According to ML-r2SCAN+rVV10, a-Ga52Se36Sb12 (remark: a learned potential made the glass) has a tensile modulus of 53 GPa.
At the ML-r2SCAN+rVV10 level, a-HfO2-Sc2O3 (molar ratio 93:7) (remark: a learned potential made the glass) shows a tensile modulus of 150 GPa.
According to ML-r2SCAN, amorphous Sn52Al48 (remark: a learned potential made the glass; the modulus is about 15% above a fully relaxed glass's) has a tensile modulus of 61 GPa.
At the ML-r2SCAN+rVV10 level, amorphous Sb96Al4 oxide (remark: a learned potential made the glass) shows a tensile modulus of 76 GPa.
At the ML-r2SCAN+rVV10 level, a-As59Ge21Te20 (remark: a learned potential made the glass) shows a tensile modulus of 30.6 GPa.
According to ML-r2SCAN+rVV10, a-Si87N9H2O2 (2.529 g/cm3) (remark: a learned potential made the glass) has a tensile modulus of 129 GPa.
At the ML-r2SCAN+rVV10 level, a-ZnO-GeO2 (molar ratio 81:19) (remark: a learned potential made the glass) shows a tensile modulus of 85 GPa.
According to ML-r2SCAN+rVV10, amorphous Hf51Ba49 oxide (remark: a learned potential made the glass) has a tensile modulus of 67 GPa.
At the ML-r2SCAN+rVV10 level, a-WO3-Bi2O3-PbO (molar ratio 52.6:17:30.4) (remark: a learned potential made the glass) shows a tensile modulus of 36.5 GPa.
According to ML-r2SCAN+rVV10, amorphous Pb49Bi35Ge16 oxide (remark: a learned potential made the glass) has a tensile modulus of 33.6 GPa.
At the ML-r2SCAN+rVV10 level, a-ZrO2-SnO2 (molar ratio 52:48) (remark: a learned potential made the glass) shows a tensile modulus of 132 GPa.
According to ML-r2SCAN+rVV10, a-B0.62Si0.32Zn0.06O1.11N0.35 (remark: a learned potential made the glass) has a tensile modulus of 60 GPa.
According to ML-r2SCAN+rVV10, a-Al55Ta28O17 (2.615 g/cm3) (remark: a learned potential made the glass) has a tensile modulus of 165 GPa.
At the ML-r2SCAN level, amorphous Ni81Y11Hf8 (remark: a learned potential made the glass; the modulus is about 15% above a fully relaxed glass's) shows a tensile modulus of 106 GPa.
At the ML-r2SCAN+rVV10 level, a-SiO2-Al2O3-P2O5 (molar ratio 91.9:4.3:3.8) (remark: a learned potential made the glass) shows a tensile modulus of 68 GPa.
According to ML-r2SCAN+rVV10, a-Se41Sb38Ti21 (remark: a learned potential made the glass) has a tensile modulus of 33.6 GPa.
At the ML-r2SCAN+rVV10 level, amorphous Mo56Al44 oxide (remark: a learned potential made the glass) shows a tensile modulus of 63 GPa.
At the ML-r2SCAN+rVV10 level, amorphous B53Si30Fe17 oxide (remark: a learned potential made the glass) shows a tensile modulus of 39.7 GPa.
According to ML-r2SCAN+rVV10, amorphous Al38Y33Zr29 oxynitride with 32% N (remark: a learned potential made the glass) has a tensile modulus of 133 GPa.
At the ML-r2SCAN+rVV10 level, a-Sc2O3-Al2O3 (molar ratio 65:35) (remark: a learned potential made the glass) shows a tensile modulus of 140 GPa.
According to ML-r2SCAN+rVV10, a-Zr0.77Si0.23O1.41N0.4 (remark: a learned potential made the glass) has a tensile modulus of 133 GPa.
At the ML-r2SCAN+rVV10 level, a-Te43S37Ga10Sb10 (remark: a learned potential made the glass) shows a tensile modulus of 22.5 GPa.
At the ML-r2SCAN+rVV10 level, a-Se72Te28 (remark: a learned potential made the glass) shows a tensile modulus of 14.5 GPa.
According to ML-r2SCAN, W49Zr42B9 metallic glass (remark: a learned potential made the glass; the modulus is about 15% above a fully relaxed glass's) has a tensile modulus of 124 GPa.
According to ML-r2SCAN, Ti76Sr15Ni9 metallic glass (remark: a learned potential made the glass; the modulus is about 15% above a fully relaxed glass's) has a tensile modulus of 54 GPa.
At the ML-r2SCAN+rVV10 level, a-SrO-ZrO2 (molar ratio 87:13) (remark: a learned potential made the glass) shows a tensile modulus of 57 GPa.
According to ML-r2SCAN+rVV10, a-SiO2-BaO-B2O3 (molar ratio 64.6:31.2:4.2) (remark: a learned potential made the glass) has a tensile modulus of 50.5 GPa.
At the ML-r2SCAN+rVV10 level, amorphous Sb19Ge5Se76 (remark: a learned potential made the glass) shows a tensile modulus of 16.4 GPa.
At the ML-r2SCAN+rVV10 level, Cu72Ni28 metallic glass (2.259 g/cm3) (remark: a learned potential made the glass) shows a tensile modulus of 117 GPa.
At the ML-r2SCAN level, Fe43Co34Ba13B10 metallic glass (remark: a learned potential made the glass; the modulus is about 15% above a fully relaxed glass's) shows a tensile modulus of 73 GPa.
At the ML-r2SCAN+rVV10 level, a-Zr0.66Sr0.34O1.21N0.3 (remark: a learned potential made the glass) shows a tensile modulus of 97 GPa.
According to ML-r2SCAN, a-Co44Si37Y10B9 (remark: a learned potential made the glass; the modulus is about 15% above a fully relaxed glass's) has a tensile modulus of 162 GPa.